formula & symmetry & functional & shear modulus [GPa] \\
\hline
Pr₃V₅Zn₃₃Co₂ & C2/m, #12 & ML-DFT (r2SCAN) & 55 \\